Estimates, from a fitted model

# ML-estimated coefficient of thermal conductivity [W/(m K)]; ML-estimated Debye temperature [kelvin]; ML-estimated bulk modulus [GPa]
CuCr1.5Sn0.5S4 is 1.49, 320, 90
HNa7O19Te3Zr3 is 2.20, 500, 100
SbSc2Se is 15.9, 310, 73
HLaOSe (P4/nmm) is 3.22, 240, 46
Ag4La3 (I-43d) is 6.9, 160, 53
Bi2C3O9 is 1.62, 300, 43
GeO4Y2 is 3.11, 410, 110
As2BaO7Pd is 2.46, 270, 47
La6O12Te is 2.37, 390, 130
HoTeF is 2.84, 230, 57
CsLaO8W2 (C2/c) is 2.27, 270, 80
AlS9Y5 is 1.64, 330, 77
Rb4PbF6 is 0.64, 190, 24
In2MnTi4 is 5.9, 310, 110
Co8Sn (I4/mmm) is 36.7, 400, 160
TbN5 is 3.91, 330, 61
Cs3Na0.98Li0.02V4H2O13 is 1.19, 250, 27
GeK2Mo2Rb2Se8 is 0.92, 150, 16
SmIr10V2 is 18.9, 340, 280
CaLi4O6Se is 2.17, 540, 71
MgNb2S6 is 3.90, 290, 50
KNa3Se2 is 2.63, 260, 24
CuTi1.76Co0.24S4 is 1.38, 370, 100
CoO4Ta is 5.3, 500, 200
GdKO8S2 is 2.64, 360, 54
NbO6Sr2Tm is 2.48, 450, 140
BiFPbSe3Sr is 0.67, 180, 43
SmSbNi is 2.80, 300, 90
As4Mn2SnZn2 is 1.65, 260, 55
Cu0.68Ag0.3In0.7Ga0.3Te2 is 1.48, 190, 43
MnRe0.4Nb1.6Cl4 is 1.08, 210, 36
PSeSm is 1.99, 300, 80